Estimated by a model fitted to DFT

surrogate r2SCAN+rVV10 gives a film of hexagonal NbAu2(11-20) on B2 PrCd(110) a work of separation (WoS) of 2.93 J m⁻².
surrogate r2SCAN+rVV10 predicts that a film of D88 Ti5Si3(0001) on fcc Cu(110) has a work of separation (WoS) of 3.74 J m⁻².